* Li3MnAsO6 [C2], Mg dopant on an As site (MgAs), in the growth environment that most promotes this defect: ML-r²SCAN with HSE06 band edges (remark: further charges may be stable) formation energy with the Fermi level at midgap 2.26 eV
* Zr-doped Mo at 550 K: ML-r²SCAN GB segregation free energy -0.63 eV
* a-Si0.8Al0.2O1.429N0.314: ML-r²SCAN (remark: a learned potential made the glass) ΔE_form -2.54 eV/atom
* Pt2ZrO6 [P-31m]: ML-r²SCAN hole mass 2.84 m₀
* LaCo [P4/nmm]: ML-r²SCAN bulk modulus B 39.4 GPa
* BaNiAuP(001) [P4/nmm]: ML-r²SCAN surface energy per unit area 0.58 J/m2
* Si (110) contacted by Pt3Sn: ML-r²SCAN with HSE06 band edges (remark: this method failed a lab check) Schottky barrier to the conduction band 0.66 eV
* Na(110) on VC(001) (rock salt structure): ML-r²SCAN+rVV10 (remark: this method failed a lab check) interface separation energy 1.09 J/m2
* Sc4C3 [I-43d], Zr on Sc's site: ML-r²SCAN with HSE06 band edges (remark: further charges may be stable) (1+/0) defect level above the top of the valence band 0.99 eV
* junction between Hg0.25Cd0.6875Mg0.0625Te and InGaAs (In fraction 0.5), coherently strained to (001)-oriented AlAs0.375Sb0.625: ML-HSE06 with spin–orbit coupling (remark: this method failed a lab check) valence band offset of Hg0.25Cd0.6875Mg0.0625Te with respect to In0.5Ga0.5As 0.29 eV
* amorphous As37Y18Sb26Te19: ML-r²SCAN with HSE06's shift (remark: a learned potential made the glass; this method failed a lab check) estimated Tauc gap energy ET 0.83 eV
* 3C-SiC (001) contacted by La5Si3: ML-r²SCAN interface energy per unit area 1.53 J/m2
* junction between LaScO3 and LaGaO3, coherently strained to (001)-oriented LSAT: an ML model of a dielectric-dependent hybrid with spin–orbit coupling (remark: this method failed a lab check) valence band offset of LaScO3 with respect to LaGaO3 0.23 eV
* junction between BaTiO3 and NaSbO3, coherently strained to (001)-oriented BaSn0.5Ge0.5O3: an ML model of a dielectric-dependent hybrid with spin–orbit coupling (remark: this method failed a lab check) conduction band offset of NaSbO3 with respect to BaTiO3 -1.09 eV
* chalcopyrite CuAlTe2, Mg dopant on an Al site (MgAl), in the growth environment that most promotes this defect: ML-r²SCAN+rVV10 with HSE06 band edges (remark: further charges may be stable) formation energy with the Fermi level at midgap -0.28 eV
* La5Ru2Ge [I4/mcm]: ML-r²SCAN plasma frequency ωp 2.38 eV
* SrSn3Bi4Pt2 [P42/mnm]: ML-r²SCAN+rVV10 formation energy per atom -0.32 eV/atom
* a-W34B66 (at.%): ML-r²SCAN (remark: a learned potential made the glass) per-atom formation energy -0.02 eV/atom
* Rh2VAu(112) [I4/mmm]: an ML model of the study of adsorption in HSE06+D4 (starting from r²SCAN's structures) adsorption energy ΔE_S calculated with HSE06+D4 -2.37 eV
* Th2Zn5Si(011) [Amm2]: ML-r²SCAN WF 3.84 eV
* PdHgGe [F-43m]: ML-HSE estimated electronic band gap 0.00 eV
* CdYAgTe2S [Cmcm]: ML-r²SCAN and r²SCAN+rVV10 ε(0) 17.4
* CaSn6Os2F6(111) [Fm-3m], from the bulk band edges: ML-HSE ionization energy 4.96 eV
* amorphous Al63Mg37 oxynitride with 47% N: ML-r²SCAN+rVV10 (remark: a learned potential made the glass) elastic modulus (E) 167 GPa
* MnP4O12 [P21], at T = 300 K: ML-r²SCAN+U isotopically pure κph 2.10 W/(m K)
* GaN (000-1) contacted by Be4B: ML-r²SCAN interface energy per unit area -0.20 J/m2
* rhombohedral TlBiTe2 (0001)/cubic PbSe (111) junction: ML-r²SCAN+rVV10 with HSE06 band edges valence band offset of TlBiTe2 with respect to PbSe -0.19 eV
* junction between InAsP (P fraction 0.5) and ZnCdSe (Zn fraction 0.9375), coherently strained to (001)-oriented GaAs: ML-HSE06 with spin–orbit coupling (remark: this method failed a lab check) valence band offset of InAs0.5P0.5 with respect to Zn0.9375Cd0.0625Se 0.91 eV
* NaCdF3 [Pm-3m], (100) surface, from the bulk band edges: ML-HSE ionization energy 7.97 eV
* C14H8Pd2N6O [C2/c], C vacancy: ML-r²SCAN+rVV10 with HSE06 band edges (remark: further charges may be stable) (0/1-) defect level above the top of the valence band 2.01 eV
* PdAu2 [P-1]: ML-r²SCAN bulk modulus B 162 GPa
* a-Al0.56B0.44O1.054N0.297: ML-r²SCAN+rVV10 (remark: a learned potential made the glass) per-atom formation energy -2.48 eV/atom